Values estimated by a neural network for known or invented materials.

Formula	Space group	Theory	Remark	Result
Cu(111) on Ta3N5(110) (pseudobrookite structure)	-	ML-r2SCAN+rVV10 with HSE06 band edges	-	electron barrier height 0.34 eV
Al0.25Ga0.75As0.8125P0.1875/In0.1875Ga0.8125P on GaAs0.8125P0.1875(001)	-	ML-HSE06+SOC	this method failed a lab check	valence-band offset (Al0.25Ga0.75As0.8125P0.1875 minus In0.1875Ga0.8125P) 0.20 eV
Rb2NaInBr6	Pmc2_1	ML-r2SCAN+rVV10	-	effective hole mass 4.3 m_e
Im-3m Ta(110) on P-31m PbSb2O6(10-12)	-	ML-r2SCAN+rVV10 with HSE06 band edges	this method failed a lab check	electron barrier height 0.27 eV